- Co2Cr2Ba (space group I4/mmm), neutral Co vacancy (V_Co), Co-rich: ML-r2SCAN formation energy 1.0 eV